ML estimates for materials that may not exist.

NaGeB6 (P2_1, No. 4) / ML-r2SCANh / clamped-ion dielectric permittivity ε(∞) 7.2